In place of calculations or measurements, all entries below give a machine-learned model's estimate of what the named method would yield. Some random noise has been added.

The estimated DFT-HSE06 data give the binding energy E_b (energy cost of separating the pair) for neutral defects for a nearest-neighbor N(i)–Cl(i) pair in α-germanium as 1.2 eV.
Within the estimated DFT-HSE06 approximation, the binding energy (positive if they attract) (between neutral defects) for a Cl(N)-B(Al) pair in 2H-aluminum nitride takes the value about 2.7 eV.
Entry for one molybdenum atom in an interstitial position placed at the Nb$_{6}$C$_{5}$-on-Si(111) interface (remark: an idealized interface): estimated DFT-r2SCAN interface segregation energy (referenced to the dopant inside the semiconductor, negative if the best interface site attracts it) = -1.7 eV.
For a system consisting of an overlayer of Ir(111) on ReB$_{2}$(10$\bar{1}$0) (rhenium diboride type) with zirconium at an areal density of 3.5 nm^-2 at the buried interface (remark: this method has passed no lab check, and failed one on pairs that react), the estimated r²SCAN+rVV10 impurity-modified work of separation is 4.2 J/m2.
Going by estimated DFT-r2SCAN, the segregation energy (final minus initial energy as the dopant leaves the semiconductor interior for the best interface site) for the copper interstitial at the junction of ZrH and Si(110) (remark: an idealized interface) should be -1.6 eV.
With exchange and correlation described by estimated DFT-HSE06, the association energy (neutral pair from neutral constituents, positive = bound) for Nb on Si's site next to interstitial C in zinc-blende SiGe (F-43m, an ordered alloy) is 2.4 eV.
Checked the estimated DFT-HSE06 binding energy (positive if they attract) (between neutral defects) for the Te_As–Ru_Al pair in zinc blende AlAs (F-43m) and got 0.8 eV.
In the estimated DFT-HSE06 description of a vacancy with three Al and one In on neighbouring lattice sites in diamond-cubic Ge (Fd-3m), the vacancy-dopant cluster binding energy (amount by which the neutral cluster lies below all its isolated neutral parts) is 2.46 eV.
Question: For ZrO$_{2}$($\bar{1}$11) (baddeleyite structure) coated with Pb(111), with fluorine at a dose of 9.0e14 cm^-2 at the boundary (remark: this method failed a lab check: a work of adhesion's change between two substrates), what is the work of separation after relaxation in estimated r²SCAN+rVV10? Answer: about 1.3 J/m2.
Within estimated DFT-HSE06, the binding energy of the complex (neutral pair from neutral constituents, energy cost of separating the pair) for the Li-Sr pair (Liᵢ–Sr_Ge) in Ge comes to 1.6 eV.
For a system consisting of scandium at an interstitial site at the interface of Ni$_{3}$Ge (Cu3Au type) on Ge(110) (remark: an idealized interface), the estimated DFT-r2SCAN interfacial dopant segregation energy is about -2.4 eV.
The interface segregation energy obtained with estimated DFT-r2SCAN for the TiGe$_{2}$/Ge(111) interface with tellurium at a site normally held by Ge (remark: an idealized interface) is -1.8 eV.
The entry for W(110) in contact with B-terminated ScB$_{2}$(11$\bar{2}$1) (aluminium diboride type) across an interface containing oxygen at an areal density of 8.4 nm^-2 (remark: this method has passed no lab check, and failed one on pairs that react) records the estimated r²SCAN+rVV10 relaxed separation work as about 2.2 J/m2.
